Machine-learning estimates, not calculations

formula, functional, remark, work per unit area to separate the interface into two free surfaces [J/m^2]
P63/mmc Hf(10-11) on Im-3m Na(100), ML-estimated r2SCAN+rVV10, -, 1.15
V2C(010)/Ta2Ni(110) interface, ML-estimated r2SCAN+rVV10, -, 5.65
NbC(100)/Y4C5(110) interface, ML-estimated r2SCAN+rVV10, -, 1.85
P4/nmm TaMoN(001) on Cc Cu2SiSe3(010), ML-estimated r2SCAN+rVV10, this method failed a lab check: work of separation, 1.12